Machine-learning estimates, not calculations

Q: What does ML-HSE06 hybrid DFT give for an aluminum divacancy in alpha-Al2O3 (remark: shallow levels aren't counted)?
A: The (-2/-3) level relative to the valence band maximum is 2.14 eV.

Task: estimate the ML-estimated HSE06 hybrid DFT result for a pair made of a nickel interstitial defect and a substitutional carbon impurity at the arsenic site in GaAs (remark: shallow levels aren't counted).
Answer: (+1/0) level relative to the valence band maximum 0.3 eV

Q: What does estimated HSE06 hybrid DFT give for Sr on Ti's site next to interstitial Li in rutile TiO2 (space group P42/mnm) (remark: shallow levels aren't counted)?
A: The (+1/-1) level relative to the valence band maximum is 0.69 eV.

Q: What does ML-HSE06 hybrid DFT give for Ag on Hf's site next to Al on Hf's site in HfO2 (space group Pca21) (remark: shallow levels aren't counted)?
A: The (-2/-3) level relative to the valence band maximum is 2.15 eV.

Q: What does estimated HSE06 hybrid DFT give for a pair made of a substitutional strontium impurity at the silicon site and a substitutional carbon impurity at the silicon site in quartz (SiO2) (space group P3221) (remark: shallow levels aren't counted)?
A: The acceptor ionization energy (0/-1) is 2.54 eV.

Task: estimate the ML-predicted HSE06 hybrid DFT result for a pair made of a copper interstitial defect and a substitutional magnesium impurity at the silicon site in 4H-SiC (remark: shallow levels aren't counted).
Answer: (+1/0) level relative to the valence band maximum 0.29 eV

Task: estimate the surrogate HSE06 hybrid DFT result for a pair made of a sodium interstitial defect and a substitutional sulfur impurity at the oxygen site in MgO (remark: shallow levels aren't counted).
Answer: (+3/+1) level relative to the valence band maximum 0.25 eV

Task: estimate the estimated HSE06 hybrid DFT result for a pair made of tin at a substitutional site and silver at a substitutional site in Si (remark: shallow levels aren't counted).
Answer: acceptor ionization energy (0/-1) 0.77 eV